Within ML-r2SCAN, AuCo₄Pb₆ (space group I4̄2m, #121) is found to have a daylight transmission at 10 nm thickness of 16 %.
Within ML-r2SCAN, CaCoAs₂ (space group R3̄m, #166) is found to have a daylight transmission at 10 nm thickness of 34 %.
Within ML-r2SCAN, WGaPt₂ (space group Fm3̄m, #225) is found to have a daylight transmission at 10 nm thickness of 22 %.
La3Fe3Ge5Ru2 (space group P-6m2) was studied in ML-r2SCAN, where its daylight transmission at 10 nm thickness equals 27 %.
NiAu₂Zn₅ (space group I4/mmm, #139) was studied in ML-r2SCAN, where its daylight transmission at 10 nm thickness equals 24 %.
Within ML-r2SCAN, La₂Pd₆P₃ (space group Fmm2, #42) is found to have a daylight transmission at 10 nm thickness of 30 %.
Ti5NbC3 (space group C2/m) was studied in ML-r2SCAN, where its daylight transmission at 10 nm thickness equals 28 %.
Within ML-r2SCAN, Ca₆Au₂Sn₇ (space group C2/m, #12) is found to have a daylight transmission at 10 nm thickness of 24 %.
Within ML-r2SCAN, BiAlIr₂Ga₄ (space group R3̄m, #166) is found to have a daylight transmission at 10 nm thickness of 27 %.
Within ML-r2SCAN, Mg6Rh5Ga (space group Immm) is found to have a daylight transmission at 10 nm thickness of 29 %.
Within ML-r2SCAN, CoFe₄In₂Ge (space group I4/mcm, #140) is found to have a daylight transmission at 10 nm thickness of 26 %.
AlTi₂Se₄ (space group Pm, #6) was studied in ML-r²SCAN+rVV10, where its daylight transmission at 10 nm thickness equals 54 %.
Hf3Rh4B2 (space group P2/m) was studied in ML-r2SCAN, where its daylight transmission at 10 nm thickness equals 23 %.
Within ML-r2SCAN, La₂NiSb₂ (space group C2/m, #12) is found to have a daylight transmission at 10 nm thickness of 33 %.
Ca₂Co₃NGe₄ (space group P4̄m2, #115) was studied in ML-r2SCAN, where its daylight transmission at 10 nm thickness equals 35 %.
Within ML-r2SCAN, NbSb₂ (space group P4/nmm, #129) is found to have a daylight transmission at 10 nm thickness of 18 %.